Machine-learning estimates, not calculations

Q: What does estimated r2SCAN+rVV10 give for P-AuBr(001)/cubic SrZrO₃(100)?
A: The separation work is 0.34 J m-2.

Q: What does estimated r2SCAN+rVV10 give for orthorhombic TaNi₃(010)/B2 TiRe(111)?
A: The separation work is 5.81 J m-2.

Q: What does estimated r2SCAN+rVV10 give for hexagonal Zr₃Al₃C₅(0001)/rhombohedral RbHoO₂(0001) (remark: this method failed a lab check: work of separation)?
A: The separation work is 0.41 J m-2.

Task: estimate the estimated r2SCAN+rVV10 result for tetragonal NbP(101)/cubic ZrO₂(111) (remark: this method failed a lab check: work of separation).
Answer: separation work 1.28 J m-2

Task: estimate the estimated r2SCAN+rVV10 result for orthorhombic V₂C(010)/monoclinic MgV₂O₆(001) (remark: this method failed a lab check: work of separation).
Answer: separation work 2.51 J m-2

Task: estimate the estimated r2SCAN+rVV10 result for hexagonal NbAu₂(101̄0)/tetragonal Zr₃GeO₈(101) (remark: this method failed a lab check: work of separation).
Answer: separation work 2.98 J m-2

Q: What does estimated r2SCAN+rVV10 give for cubic HoTl(110)/trigonal La₂O₃(011̄1) (remark: this method failed a lab check: work of separation)?
A: The separation work is 1.38 J m-2.

Q: What does estimated r2SCAN+rVV10 give for tetragonal MoSi₂(101)/cubic CoAl(110)?
A: The separation work is 3.7 J m-2.

Task: estimate the estimated r2SCAN+rVV10 result for the C(0001) (graphite type)–Sr(111) interface (remark: this method failed its lab check).
Answer: ideal work of separation (W_sep) 0.68 J m-2

Task: estimate the estimated r2SCAN+rVV10 result for bcc Na(110)/orthorhombic Pt₃Ge₂(100).
Answer: separation work 1.95 J m-2

Task: estimate the estimated r2SCAN+rVV10 result for Ag(001) on B-ended ScB2(0001) (aluminium diboride structure) (remark: this method has passed no lab check, and failed one on pairs that react).
Answer: ideal work of separation (W_sep) 2.89 J m-2

Task: estimate the estimated r2SCAN+rVV10 result for tetragonal Y₂BiO₂(103)/tetragonal Ta₂Si(101).
Answer: separation work 1.95 J m-2